Machine-learning estimates, not calculations

rutile SnO2 (P4_2/mnm, no. 136), S-C pair (S_O–C_i) / ML-estimated HSE06 (remark: shallow levels aren't counted) / trap level Et − Ev (6+/4+): 0.31 eV